Surrogate-model predictions.

| compound | theory | remark | modulus of elasticity in tension [GPa] |
|---|---|---|---|
| a-W$_{0.39}$B$_{0.27}$P$_{0.27}$Bi$_{0.07}$ | ML-r2SCAN | a learned potential made the glass; the modulus is about 15% above a fully relaxed glass's | 161 |
| Zr$_{0.42}$Ta$_{0.25}$Si$_{0.18}$Cu$_{0.15}$ amorphous alloy | ML-r2SCAN | a learned potential made the glass; the modulus is about 15% above a fully relaxed glass's | 115 |
| a-Sb$_{0.91}$Ge$_{0.09}$ | ML-r2SCAN+rVV10 | a learned potential made the glass | 32.3 |
| melt-quenched amorphous ZnO–Al2O3 (86.4 mol% ZnO, 13.6 mol% Al2O3) | ML-r2SCAN+rVV10 | a learned potential made the glass | 95 |
| a-Ge$_{0.55}$Ga$_{0.45}$O$_{1.78}$ | ML-r2SCAN+rVV10 | a learned potential made the glass | 72 |
| a-Mg$_{0.52}$Al$_{0.48}$O$_{1.24}$ | ML-r2SCAN+rVV10 | a learned potential made the glass | 133 |
| amorphous Ge16Sb4S65Se15 | ML-r2SCAN+rVV10 | a learned potential made the glass | 12.1 |
| a-Zn$_{0.62}$Al$_{0.15}$Si$_{0.13}$Sn$_{0.1}$O$_{1.3}$ | ML-r2SCAN+rVV10 | a learned potential made the glass | 101 |